Source of all values: a machine-learned model estimating the named method's output, not calculations or measurements. Some random noise has been added.

With exchange and correlation described by surrogate r2SCAN, the best-site segregation energy for an interstitial C atom at the boundary between Si(001) and a film of PdGa (remark: an idealized interface) is about -1.9 eV.
Here the segregation energy for Be on a host lattice site at the plane of contact between amorphous TiZrO4 and Ge(001) (remark: an idealized interface; a learned potential made the glass) is given by surrogate r2SCAN as -2.2 eV.
The minimum segregation energy (interface minus semiconductor interior, at the most favourable site) for one N atom in an interstitial position sitting between the Zr5Si3 film and the Si(111) surface (remark: an idealized interface), according to surrogate r2SCAN, is -3.4 eV.
Evaluating the interfacial segregation energy for the Zn_Si substitutional defect placed at the TaNi3-on-Si(001) interface (remark: an idealized interface) with surrogate r2SCAN gives -1.7 eV.
Evaluating the interface segregation energy (lowest-energy interface site minus semiconductor bulk site) for the Zn-on-Si substitution at the interface that SiGe(001) forms with ScGe (CrB type) (remark: an idealized interface) with surrogate r2SCAN gives -1.7 eV.
We report the surrogate r2SCAN dopant segregation energy (best interface site relative to the semiconductor interior, negative if the interface is preferred) for Pt at an interstitial site at the interface of SiGe(001) with an overlayer of amorphous SrO (remark: an idealized interface; a learned potential made the glass) as -1.53 eV.
The surrogate r2SCAN prediction for the dopant segregation energy (best interface site relative to the semiconductor interior, negative if the interface is preferred) of interstitial Cr at the buried interface of YPt2-covered Si(001) (remark: an idealized interface) is -1.7 eV.
Surrogate r2SCAN predicts the best-site segregation energy (interface minus semiconductor interior) for substitutional N on the Si site located at the Si(110)/ScNi2Ga boundary (remark: an idealized interface) to be -2.63 eV.
Result for Nb at an interstitial site at the junction of CoSi2 and Ge(111) (remark: an idealized interface), surrogate r2SCAN level, segregation energy (minimum dopant energy over interface sites minus its energy within the semiconductor): -3.13 eV.
We consider Zn on the Si sublattice located at the SiGe(001)/NbIr (relaxed from COD 2310164) boundary (remark: an idealized interface), for which the surrogate r2SCAN solute segregation energy (energy with the dopant at its preferred interface site less that with it in the semiconductor) is -1.2 eV.
Using surrogate r2SCAN, we find that the segregation energy (minimum dopant energy over interface sites minus its energy within the semiconductor) for substitutional Sb on the Si site placed at the Mn5Ge3-on-SiGe(110) interface (remark: an idealized interface) is about -1.3 eV.
Going by surrogate r2SCAN, the bulk-to-interface transfer energy (dopant energy at the best interface site minus that in the semiconductor) for an interface between amorphous Ga2O3 and Ge(001) containing the Hf interstitial (remark: an idealized interface; a learned potential made the glass) should be -7.2 eV.
The surrogate r2SCAN value of the interfacial segregation energy (energy at the preferred interface site, taking the semiconductor interior as zero) for the NbIr (relaxed from COD 2310164)/SiGe(001) interface with one Li atom in an interstitial position (remark: an idealized interface) is about -1.62 eV.
Surrogate r2SCAN | the Co_i defect at an interface site in the YS/SiGe(001) stack (remark: an idealized interface) | dopant segregation energy | -0.8 eV
For the best-site segregation energy (interface minus semiconductor interior) of an interstitial H atom at the plane of contact between RhO2 and SiGe(001) (remark: an idealized interface), surrogate r2SCAN yields about -1.6 eV.
The surrogate r2SCAN best-site segregation energy (interface minus semiconductor interior) for interstitial Ta at the Si(001) face beneath a layer of Sc3Si5 (remark: an idealized interface) is -2.0 eV.
For interstitial Sc at the Si(111) face beneath a layer of TiAl3 (remark: an idealized interface), the surrogate r2SCAN bulk-to-interface segregation energy is about -2.2 eV.
